These calculated values have been blurred a little, so none is exact

At the approximate HSE06 level, a nearest-neighbor pair of a Sc_Ga substitution and cadmium in place of one gallium atom in wurtzite GaN (P63mc) shows a binding energy (positive if they attract) (Cd_Ga(-1) + Sc_Ga(0) → Cd_Ga–Sc_Ga(-1)) of 0.08 eV.
According to approximate HSE06, F on S's site next to Nb on Mo's site in 2H-MoS2 (P63/mmc) has a charge-neutral pair binding energy of 1.32 eV.
According to approximate HSE06, the nearest-neighbour pair of F on the O sublattice and F at an interstitial site in crystalline InGaZnO4, with Ga and Zn ordered in rows has a (+1/0) level measured from the valence band maximum of 0.08 eV.
At the approximate HSE06 level, the Si_Hf-Ta_Hf pair in Hf0.5Zr0.5O2 in hafnia's polar orthorhombic form, with Hf and Zr in alternate (001) planes shows a binding energy (positive if they attract) (between neutral defects) of 0.44 eV.